We used a machine-learned model to estimate what the named method would give for every value below; these are not calculations or measurements. Some random noise has been added.

According to ML-predicted r²SCAN+rVV10, the interfacial work of separation for the interface between Ni(111) and ZrO₂(001) (baddeleyite structure) containing carbon at 11.2 atoms per nm² (remark: this method failed a lab check: a work of adhesion's change between two substrates) equals 0.83 J m⁻².
Checked the ML-predicted r²SCAN+rVV10 relaxed work of separation (cost per unit area of detaching the film, with the impurity on the more favourable face) for an interface holding 2.2e14 hydrogen atoms per square centimetre between Au(111) and TiO2-terminated SrTiO₃(001) (cubic perovskite structure) (remark: this method failed a lab check: a work of adhesion's change between two substrates) and got 0.5 J m⁻².
When Cu(111) on TiN(110) (rock salt structure) with sulfur at a coverage of 0.42 ML where the two meet (remark: not checked against measurements) is treated with ML-predicted DFT (r2SCAN), the work of separation is 1.49 J m⁻².
Based on ML-predicted r²SCAN+rVV10, the work of separation after relaxation for Cd(0001) in contact with CaO(110) (rock salt structure) across an interface containing an amount of oxygen equivalent to 0.93 ML (remark: this method failed a lab check: a work of adhesion's change between two substrates) is estimated at about 1.0 J m⁻².
Property: work of separation; system: a layer of AgMg(110) on a substrate of MoB(112) (α-MoB structure) with 2.6 atoms/nm² of chlorine sandwiched between them (remark: not checked against measurements); ML-predicted DFT (r2SCAN) value: 1.3 J m⁻².
Evaluating the relaxed interfacial work of separation for Na₂O(111) (antifluorite structure) coated with Ir(111), with phosphorus at a coverage of 1/3 ML at the boundary (remark: not checked against measurements) with ML-predicted DFT (r2SCAN) gives 0.4 J m⁻².
Modelling an interface holding chlorine at a dose of 1.3e15 cm^-2 between Pt(111) and ReO₃(110) (rhenium trioxide structure) (remark: not checked against measurements) with ML-predicted DFT (r2SCAN), one finds that the relaxed film-substrate work of separation is about 0.3 J m⁻².
For the CuAu(101)/SiC(112̄0) (4H structure) interface after the addition of a sheet density of 1.2e15 nitrogen atoms per cm² (remark: this method failed its lab check), the relaxed separation work (lower of the values for leaving the impurity on the film or on the substrate) expected from ML-predicted r²SCAN+rVV10 is 1.3 J m⁻².
ML-predicted DFT (r2SCAN) predicts the relaxed adhesion energy (work per area to split the interface, minimized over which surface keeps the impurity) for a layer of Bi(0001) on a substrate of ZrO₂(1̄11) (baddeleyite structure) with fluorine at 1.43 monolayer coverage sandwiched between them (remark: not checked against measurements) to be 0.7 J m⁻².
The entry for the interface between Cu(111) and LiF(110) (rock salt structure) containing 1/2 ML of hydrogen (remark: this method failed a lab check: a work of adhesion's change between two substrates) records the ML-predicted r²SCAN+rVV10 separation energy per unit area (after relaxation, impurity kept on the side that minimizes the energy) as about 0.58 J m⁻².
